{"compound": "tetragonal Na4PdI6", "space_group": "#128", "method": "ML-HSE06, on the structure from r2SCAN+rVV10", "optical dielectric constant ε_∞ calculated with HSE06": 4.16}
{"compound": "monoclinic Y2Si6PbSe6S8", "space_group": "#13", "system": "at 300 kelvin", "method": "ML-DFT (r2SCAN)", "κ_lat without phonon-isotope scattering [W/m-K]": 0.79}
{"compound": "orthorhombic Cs2AgCuCl4", "space_group": "#70", "method": "ML-r2SCAN+rVV10", "CBM effective mass [m_0]": 0.43}
{"compound": "trigonal Yb6H18RuRh2", "space_group": "#156", "method": "ML-DFT (r2SCAN)", "free-carrier plasma frequency [eV]": 0.63}